Estimated by a model fitted to DFT

monoclinic Ga₂O₃, complex formed by a S dopant on an O site and an Y dopant on a Ga site (S_O–Y_Ga) | estimated DFT-HSE06 | complex binding energy (Fermi level at the host's own trapped hole's level, positive means attraction) 0.05 eV
monoclinic HfO2 in P21/c, B on Hf's site next to Be on Hf's site | ML-DFT-HSE06 | complex binding energy (neutral pair from neutral constituents, positive means attraction) 1.52 eV
wurtzite GaN in P6₃mc, No. 186, complex formed by a B dopant on a Ga site and a Hf dopant on a Ga site (B_Ga–Hf_Ga) | ML-DFT-HSE06 | complex binding energy (Fermi level at the conduction band minimum, positive means attraction) 0.16 eV
monoclinic ZrO₂, complex formed by a B dopant on a Zr site and a Sn dopant on a Zr site (B_Zr–Sn_Zr) | estimated DFT-HSE06 | complex binding energy (neutral pair from neutral constituents, positive means attraction) 0.28 eV
c-In₂O₃, complex formed by a Ca dopant on an In site and a Li dopant on an In site (Ca_In–Li_In) | estimated DFT-HSE06 | complex binding energy (Ca_In⁰ + Li_In⁺¹ ⇌ (Ca_In-Li_In)⁺¹, positive means attraction) 1.4 eV
4H-SiC in P63mc, interstitial Li next to interstitial N | estimated DFT-HSE06 | complex binding energy (Liᵢ⁺¹ + Nᵢ⁰ ⇌ (Liᵢ-Nᵢ)⁺¹, positive means attraction) 0.97 eV
theta-Al₂O₃, complex formed by a Br dopant on an O site and an interstitial H atom (Br_O–Hᵢ) | ML-predicted DFT-HSE06 | complex binding energy (Br_O⁺¹ + Hᵢ⁻¹ ⇌ (Br_O-Hᵢ)⁰, positive means attraction) 1.01 eV
diamond cubic Si in Fd3̄m, No. 227, complex formed by a Ge substitutional and a Pd substitutional (Ge_Si–Pd_Si) | ML-predicted DFT-HSE06 | complex binding energy (Fermi level in the middle of the gap, positive means attraction) 0.1 eV